Learned estimates of DFT results for possibly hypothetical materials (not calculations):

ML-r2SCAN+rVV10 run on In4RbAs3Te2 (P-4m2, no. 115) finished: Debye temperature = 194 K
ML-r2SCAN meta-GGA run on ScCa3In8 (R3m) finished: Debye temperature = 241 K
ML-r2SCAN meta-GGA run on Pt4Al7Ta2Zr (I4/mmm, no. 139) finished: Debye temperature = 379 K
ML-r2SCAN+rVV10 run on Ag2CuLa3Ca3Te9 (P21/m, no. 11) finished: Debye temperature = 206 K
ML-r2SCAN meta-GGA run on GaNi2PdY (I-4m2, no. 119) finished: Debye temperature = 268 K
ML-r2SCAN meta-GGA run on Sr2DyRuO6 (C2/m) finished: Debye temperature = 418 K
ML-r2SCAN meta-GGA run on TaCu2Zr (I-4m2, no. 119) finished: Debye temperature = 278 K
ML-r2SCAN+rVV10 run on Bi4Cr5Te (I4/m, no. 87) finished: Debye temperature = 200 K
ML-r2SCAN meta-GGA run on ZrSnV2 (Pmmn, no. 59) finished: Debye temperature = 353 K
ML-r2SCAN meta-GGA run on GaNi3Sr2Si4 (P-4m2, no. 115) finished: Debye temperature = 427 K
ML-r2SCAN meta-GGA run on Ni2PdScGe2 (P4mm) finished: Debye temperature = 322 K
ML-r2SCAN meta-GGA run on TaInS2 (R-3m, no. 166) finished: Debye temperature = 224 K
ML-r2SCAN meta-GGA run on Rh4ScLa2Ge3 (P-4m2, no. 115) finished: Debye temperature = 280 K
ML-r2SCAN meta-GGA run on Cu3Ba4 (Aea2, no. 41) finished: Debye temperature = 124 K
ML-r2SCAN meta-GGA run on Bi4Hg4Pt5 (R-3m, no. 166) finished: Debye temperature = 126 K
ML-r2SCAN meta-GGA run on AgIr4B3 (Pmmm, no. 47) finished: Debye temperature = 347 K